A fitted model's guesses (not simulated directly):

- C12H11CuIN3S2 (space group P-1): ML-DD-RSH-CAM with spin-orbit coupling estimated band gap 3.94 eV
- BiAl(BO3)2 (space group R-3), neutral O vacancy, O-rich: ML-r²SCAN formation energy 6.09 eV
- Cs2K2CdAs2 (space group R-3m): ML-r2SCAN+rVV10 hole mass 1.90 m_e
- Sn (tin) (space group Fd-3m), isolated S solute atom: ML-r²SCAN heat of solution from its element 0.26 eV